# Output of a DFT surrogate for possibly hypothetical materials

When B₃NdPb₂S₁₈Sr₆ (space group P2₁/c) is calculated with ML-r2SCAN+rVV10, the bulk modulus K is 44.1 GPa. We ran ML-r2SCAN on CuGe₁₆Hf₁₅ (space group Cm) and found that its unscreened plasma frequency is 2.54 eV. When ErAu₂ in contact with O-terminated diamond(111) is calculated with ML-r2SCAN with HSE06 band edges (remark: this method failed a lab check; 4f levels left out), the n-type Schottky barrier is 4.35 eV. When the (112) Rh₆VZn surface (space group P1) is calculated with ML-r2SCAN, the r²SCAN adsorption energy of N is -1.04 eV. When Al₄Cu₃TaTe₁₂Zn₂ (space group Pmn2₁) is calculated with ML-r2SCAN, the static dielectric constant ε_0 is 10.6. We ran ML-r2SCAN+rVV10 on a-Hf₀.₇₄Sr₀.₁₅Mg₀.₀₈Al₀.₀₃O₁.₇₅ (remark: a learned potential made the glass) and found that its Young's modulus E is 126 GPa. We ran ML-r2SCAN+rVV10 on a-Al₀.₆₉K₀.₃₁O₁.₁₉ (remark: a learned potential made the glass) and found that its Young's modulus E is 69 GPa. We ran ML-PBEsol on N₂TaZr (space group P6₃/mmc) and found that its bulk modulus K is 306 GPa. When a-Si₀.₇₂Al₀.₂₁Ca₀.₀₇O₁.₈₂ is calculated with ML-r2SCAN (remark: a learned potential made the glass), the static dielectric constant is 4.98. When amorphous silicon scandium titanium oxynitride (Sc/(Si+Sc+Ti) = 0.22, Ti/(Si+Sc+Ti) = 0.14, N/(N+O) = 0.37) is calculated with ML-HSE06 (remark: a learned potential made the glass), the predicted electronic gap counting tail states is 3.29 eV. When CsP (space group P2₁2₁2₁) (temp. 300 K) is calculated with ML-r2SCAN+rVV10, the lattice thermal conductivity κ_pure of isotopically pure material is 0.54 W/(m K). When a-La₀.₅Si₀.₃₁Y₀.₁₉O₁.₆₆ is calculated with ML-r2SCAN (remark: a learned potential made the glass), the formation energy per atom (ΔE_f) is -3.47 eV/atom. We ran ML-r2SCAN on the (001) Ba₄Hf₃O₁₀ surface (space group Pbca) and found that its ionization energy is 3.92 eV. When amorphous La59Si41 oxide is calculated with ML-r2SCAN+rVV10 (remark: a learned potential made the glass), the Young's modulus E is 78 GPa. When In(101) on top of YTaO₄(−111) is calculated with ML-r2SCAN+rVV10 (remark: this method failed a lab check), the reversible work per unit area to separate the interface into two free surfaces is 0.45 J/m². When Pbam Ru5Si3(110) on C2/m Al2O3(100) is calculated with ML-r2SCAN+rVV10 with HSE06 band edges (remark: this method failed a lab check), the n-type Schottky barrier is 2.54 eV. When amorphous Ni51Nb38Ti11 is calculated with ML-r2SCAN (remark: a learned potential made the glass), the density is 8.28 g cm⁻³. We ran ML-r2SCAN with HSE06 band edges on Pt2Sn3 on β-Ga2O3(001) (remark: this method failed a lab check) and found that its n-type Schottky barrier is 1.03 eV. We ran ML-r2SCAN on a-HfSiO₄ covered by largely disordered LuNb, interfacial oxygen 2 nm⁻² (remark: a learned potential made the glass; this method failed a lab check) and found that its EWF is 3.70 eV. We ran ML-r2SCAN+rVV10 with HSE06 band edges on hexagonal BN(0001) deposited on cubic BaTe(100) and found that its VBO (BN − BaTe) is -2.36 eV. We ran ML-r2SCAN+rVV10 on the (0001) Cr₃Na₄NpS₈ surface (space group R-3m) (from the bulk band edges) and found that its ionization energy is 2.23 eV. When the Ta₂Se/monolayer ZrS₃ contact is calculated with ML-r2SCAN+rVV10, the rigid work of separation is 0.35 J/m². When a film of monoclinic ZrS₃(001) on orthorhombic Si₂CN₄(100) is calculated with ML-r2SCAN+rVV10 (remark: this method failed a lab check), the work per unit area to separate the interface into two free surfaces is 0.28 J/m². We ran ML-r2SCAN on BeIn2S4 (space group R3m) and found that its bulk modulus K is 50.9 GPa.